Surrogate-model predictions

Formula, Space group, System, Method, Result
monoclinic hafnium dioxide, "P2_1/c, monoclinic", substitutional cadmium on the hafnium site adjacent to substitutional aluminum on the hafnium site, ML-estimated HSE06 hybrid DFT, binding energy Eb for neutral pair from neutral constituents (energy cost of separating the pair) 1.25 eV
α-quartz SiO2, P3221, B on Si's site next to interstitial Cu, surrogate HSE06 hybrid DFT, binding energy Eb for B(Si)^{×} + Cu(i)^{•} -> (B(Si)-Cu(i))^{•} (energy cost of separating the pair) 2.52 eV
monoclinic IGZO, "P2/m, monoclinic", "antisite indium on the zinc sublattice adjacent to substitutional calcium on the indium site, an ordered alloy", surrogate HSE06 hybrid DFT, binding energy Eb for Ca(In)^{×} + In(Zn)^{•} -> (Ca(In)-In(Zn))^{•} (energy cost of separating the pair) 0.03 eV
corundum (aluminium oxide), -, beryllium interstitial defect adjacent to substitutional magnesium on the aluminum site, ML-HSE06 hybrid DFT, binding energy Eb for Mg(Al)′ + Be(i)^{••} -> (Mg(Al)-Be(i))^{•} (energy cost of separating the pair) 1.21 eV
ZB gallium(III) arsenide, -, gallium vacancy adjacent to substitutional phosphorus on the arsenic site, surrogate HSE06 hybrid DFT, binding energy Eb for P(As)^{×} + V(Ga)′ -> (P(As)-V(Ga))′ (energy cost of separating the pair) 0.35 eV
diamond cubic silicon, -, vanadium interstitial defect adjacent to substitutional nitrogen, surrogate HSE06 hybrid DFT, binding energy Eb for N(Si)^{×} + vanadium(i)^{•} -> (N(Si)-vanadium(i))^{•} (energy cost of separating the pair) 1.89 eV
2H-aluminum nitride, -, aluminum divacancy, ML-HSE06 hybrid DFT, binding energy Eb for V(Al)′′ + V(Al)′ -> (V(Al)-V(Al))′′′ (energy cost of separating the pair) -0.14 eV
4H-silicon carbide, -, substitutional magnesium on the silicon site adjacent to substitutional boron on the carbon site, ML-HSE06 hybrid DFT, binding energy Eb for EF at midgap (energy cost of separating the pair) -0.16 eV
tetragonal hafnium orthosilicate, "I4_1/amd, tetragonal", substitutional sodium on the silicon site adjacent to substitutional silver on the hafnium site, ML-predicted HSE06 hybrid DFT, binding energy Eb for Ag(Hf)′′ + Na(Si)′ -> (Ag(Hf)-Na(Si))′′′ (energy cost of separating the pair) 0.65 eV
zinc-blende SiGe, F-43m, "Pt on Ge's site next to Sb on Si's site, an ordered alloy", ML-HSE06 hybrid DFT, binding energy Eb for Pt(Ge)′ + Sb(Si)^{•} -> (Pt(Ge)-Sb(Si))^{×} (energy cost of separating the pair) 0.62 eV
wurtzite gallium(III) nitride, "P6_3mc, hexagonal", substitutional tantalum on the gallium site adjacent to substitutional oxygen on the nitrogen site, ML-predicted HSE06 hybrid DFT, binding energy Eb for O(N)^{•} + Ta(Ga)^{••} -> (O(N)-Ta(Ga))^{•••} (energy cost of separating the pair) -1.3 eV
zinc-blende boron nitride, -, substitutional molybdenum on the boron site adjacent to substitutional carbon on the boron site, ML-HSE06 hybrid DFT, binding energy Eb for C(B)^{•} + Mo(B)′ -> (C(B)-Mo(B))^{×} (energy cost of separating the pair) 1.61 eV
zinc-blende gallium(III) phosphide, "F-43m, cubic", fluorine interstitial defect adjacent to substitutional barium on the gallium site, ML-predicted HSE06 hybrid DFT, binding energy Eb for Ba(Ga)′ + F(i)^{•} -> (Ba(Ga)-F(i))^{×} (energy cost of separating the pair) 1.17 eV
rutile titania, "P4_2/mnm, tetragonal", substitutional indium on the titanium site adjacent to substitutional hafnium on the titanium site, surrogate HSE06 hybrid DFT, binding energy Eb for neutral pair from neutral constituents (energy cost of separating the pair) -0.03 eV
monoclinic HZO, "Pc, monoclinic", "substitutional tungsten on the hafnium site adjacent to substitutional boron on the zirconium site, an ordered alloy", ML-estimated HSE06 hybrid DFT, binding energy Eb for EF at midgap (energy cost of separating the pair) 1.01 eV
hexagonal La2O3, P-3m1, As on La's site next to Be on La's site, surrogate HSE06 hybrid DFT, binding energy Eb for As(La)′′ + Be(La)′ -> (As(La)-Be(La))′′′ (energy cost of separating the pair) 0.36 eV
diamond-cubic germanium, "Fd-3m, cubic", cobalt interstitial defect adjacent to substitutional nitrogen, ML-predicted HSE06 hybrid DFT, binding energy Eb for EF at the VBM (energy cost of separating the pair) 0.46 eV
2H-MoS2, P63/mmc, vacancy of S next to interstitial Li, ML-predicted HSE06 hybrid DFT, binding energy Eb for neutral pair from neutral constituents (energy cost of separating the pair) 1.41 eV
β-Ga2O3, C2/m, Al on Ga's site next to I on O's site, ML-HSE06 hybrid DFT, binding energy Eb for Al(Ga)^{×} + I(O)^{•••} + h⁺ -> (Al(Ga)-I(O))^{••••} (energy cost of separating the pair) 0.04 eV
zinc-blende InP, F-43m, Mg on In's site next to Re on In's site, ML-estimated HSE06 hybrid DFT, binding energy Eb for neutral pair from neutral constituents (energy cost of separating the pair) 1.35 eV
cubic BAs, F-43m, Si on As's site next to interstitial Ni, estimated HSE06 hybrid DFT, binding energy Eb for neutral pair from neutral constituents (energy cost of separating the pair) 0.38 eV
tungstenite (tungsten disulphide), "P6_3/mmc, hexagonal", substitutional magnesium on the tungsten site adjacent to substitutional cadmium on the tungsten site, ML-estimated HSE06 hybrid DFT, binding energy Eb for Cd(W)^{×} + Mg(W)^{×} -> (Cd(W)-Mg(W))^{×} (energy cost of separating the pair) 1.32 eV